Estimated by a model fitted to DFT

surrogate HSE06 run on zinc-blende CdTe, F_Te-In_Cd complex finished: binding energy (positive if they attract) (between neutral defects) = 0.85 eV
ML-HSE06 run on HfSiO4 in I41/amd, silicon at a hafnium site next to tin at a silicon site (remark: shallow levels aren't counted) finished: thermodynamic -1/-2 level above the valence band = 5.17 eV
ML-HSE06 run on HfO2 in Pca21, vacancy of Hf next to interstitial Mn finished: binding energy of the pair in charge state -5 = 0.34 eV
ML-predicted HSE06 run on monoclinic ZrO2, one W atom in place of a host Zr atom and the N interstitial side by side (remark: shallow levels aren't counted) finished: E(+5/+4) − E_VBM = 0.76 eV
ML-estimated HSE06 run on 4H-SiC, B substituting for C and Mg occupying one Si site side by side (remark: shallow levels aren't counted) finished: energy of the -1/-2 transition above the valence band top = 1.76 eV
ML-r2SCAN run on hexagonal La2O3, interstitial C atoms in charge state +2 finished: long-range migration barrier = 1.54 eV
ML-HSE06 run on alpha-Al2O3, La on Al's site next to interstitial Cu finished: binding energy (positive if they attract) (La_Al(0) + Cu_i(+2) → La_Al–Cu_i(+2)) = 0.35 eV
ML-estimated HSE06 run on zinc-blende GaP, N_i-Ni_i pair finished: binding energy (positive if they attract) (N_i(0) + Ni_i(+1) → N_i–Ni_i(+1)) = 0.89 eV
estimated HSE06 run on TiO2 in I41/amd, Ta migration by the interstitial mechanism, anatase, charge +5 finished: migration barrier = 2.24 eV
estimated HSE06 run on zinc-blende InP, nearest-neighbour pair of Ge at a site normally held by In and Mo substituting for In finished: binding energy evaluated at mid-gap = -0.22 eV
ML-estimated HSE06 run on beta-Si3N4, interstitial Na with Zr occupying one Si site as its nearest neighbour finished: binding energy for all-neutral constituents = 1.77 eV
estimated HSE06 run on wurtzite AlN in P63mc, complex of a Fe atom occupying an Al site and O replacing a N atom (remark: shallow levels aren't counted) finished: ε(0/-2) above the valence band maximum = 5.42 eV
ML-predicted HSE run on Si2N2O in Cmc21, Lu on Si's site next to interstitial vanadium (V, which isn't a vacancy) (remark: shallow levels aren't counted) finished: trap depth E_c − E_t (-/2-) = 0.55 eV
ML-predicted HSE06 run on rhombohedral LaAlO3, one Ti atom in place of a host La atom adjacent to substitutional Ti on the La site finished: binding energy at E_F = mid-gap = 0.31 eV
estimated HSE06 run on α-quartz SiO2, Mg on Si's site next to P on O's site (remark: shallow levels aren't counted) finished: thermodynamic charge transition level (-1/-2) from the valence band = 5.56 eV
ML-HSE06 run on wurtzite GaN, interstitial Ga next to interstitial H finished: binding energy (positive if they attract) (Ga_i(+1) + H_i(+1) → Ga_i–H_i(+2)) = 1.2 eV
estimated HSE06 run on InGaZnO4 in P2/m, Sn_Ga-Cr_i pair, an ordered alloy finished: binding energy (positive if they attract) (Fermi level at mid-gap) = -0.85 eV
ML-HSE06 run on bixbyite In2O3 in Ia-3, As on In's site next to Ti on In's site finished: binding energy (positive if they attract) (As_In(+2) + Ti_In(+1) → As_In–Ti_In(+3)) = -0.34 eV
surrogate HSE06 run on β-Ga2O3, Mg occupying one Ga site and Mn at a site normally held by Ga side by side finished: pair binding energy (Mg_Ga(0) + Mn_Ga(+2) → Mg_Ga–Mn_Ga(+2)) = 0.32 eV
ML-estimated HSE06 run on diamond-cubic Ge in Fd-3m, complex of one O atom in an interstitial position and the Zn-on-Ge substitution at nearest-neighbour separation (remark: shallow levels aren't counted) finished: -1/-2 thermodynamic level (from VBM) = 0.1 eV
surrogate HSE06 run on C-type Sc2O3, substitutional Mo on the Sc sublattice next to Zr replacing a Sc atom finished: binding energy associated with Mo_Sc(+1) + Zr_Sc(+1) → Mo_Sc–Zr_Sc(+2) = -0.13 eV
ML-estimated HSE06 run on fluorite CaF2, nearest-neighbor pair of a vacant F site and C at a Ca site finished: binding energy with the Fermi level at the conduction band's bottom = 1.64 eV
ML-estimated HSE06 run on diamond cubic Si in Fd-3m, extra Cu atom between lattice sites next to Ag substituting for Si (remark: shallow levels aren't counted) finished: (0/-1) level measured from the valence band maximum = 0.75 eV
ML-HSE06 run on diamond, nearest-neighbor pair of interstitial manganese and a phosphorus atom occupying a carbon site (remark: shallow levels aren't counted) finished: +3/+2 ionization level above the VBM = 0.85 eV
ML-predicted HSE06 run on 2H-WSe2 in P63/mmc, S at a site normally held by Se paired with Nb at a site normally held by W at nearest-neighbour distance finished: stabilization energy of the pair in Nb_W(-1) + S_Se(0) → Nb_W–S_Se(-1) = 0.01 eV
estimated HSE06 run on Hf0.5Zr0.5O2 in hafnia's polar orthorhombic form, with Hf and Zr in alternate (001) planes, first-neighbour pair formed by an extra N atom between lattice sites and substitutional Na on the Hf site finished: binding energy in the neutral charge state = 4.23 eV